Values estimated by a neural network for known or invented materials:

When the tetragonal Sn(100)/Mn5Si3-type Y₅Si₃(101̄0) interface is calculated with ML-r2SCAN+rVV10 (remark: this method failed a lab check), the separation work is 2.19 J/m^2.

When orthorhombic Ga₂In₄YLa (Pmc2₁) is calculated with ML-r2SCAN, the estimated bandgap energy is 0.00 eV.

When P42/mnm ZnSb2O6(100) on P4/nmm LaCuOS(001) is calculated with ML-r2SCAN+rVV10 with HSE06 band edges, the VBO (ZnSb₂O₆ − LaCuOS) is -2.62 eV.

We ran an ML model of a dielectric-dependent hybrid+SOC on the β-(Al₀.₇₅In₀.₂₅)₂O₃/β-(Al₀.₃₇₅Ga₀.₆₂₅)₂O₃ heterojunction (substrate: β-AlIn₀.₂₅Ga₀.₇₅O₃(001)) (remark: this method failed a lab check) and found that its VBO (β-Al₁.₅In₀.₅O₃ − β-Al₀.₇₅Ga₁.₂₅O₃) is -0.19 eV.

When the Sb_Te defect in cubic ZrCu₄Te₄ (P4̄3m) is calculated with ML-DD-RSH-CAM (remark: further charges may be stable), the acceptor ionization energy (0/-1) is 0.32 eV.

We ran ML-r2SCAN+rVV10 on orthorhombic TiNdO₃(001) (Pnma) (remark: 4f levels left out) and found that its valence band maximum below the vacuum level is 2.98 eV.

We ran ML-r2SCAN+rVV10 with HSE06 band edges on the Ta₂Se/1L-SnSe₂ junction (remark: this method failed a lab check) and found that its Schottky barrier to the conduction band is 0.13 eV.

We ran ML-r2SCAN on the (110) facet of cubic Li₃P (lithium phosphide) (Pm3̄n) and found that its valence band maximum below the vacuum level is 3.04 eV.

When triclinic HI₂O₅F (P1) is calculated with ML-HSE06, the estimated bandgap energy is 4.46 eV.

We ran ML-rev-vdW-DF2 on trigonal WTc₂CdCrO₁₄ (P3̄m1) and found that its formation enthalpy is -1.62 eV atom⁻¹.

We ran ML-r2SCAN+rVV10 on rhombohedral ZnBe₄Se₅(112̄0) (R3m) and found that its valence band maximum below the vacuum level is 6.06 eV.

We ran ML-r2SCAN on K3Au7 (P-3m1) and found that its intraband plasma frequency is 3.90 eV.